crystal, symmetry, theory, result
Ni6PdO8, "Fm-3m, No. 225", ML-HSE, high-frequency dielectric constant 5.20
KZnGa3P4, "R3m, No. 160", ML-r²SCANh, high-frequency dielectric constant 8.0
NaTlCl3, "R3, No. 146", ML-r²SCAN, ion-clamped dielectric constant (r²SCAN) 3.29
Rb6WO6, "Cm, No. 8", ML-r²SCAN, high-frequency dielectric constant 2.90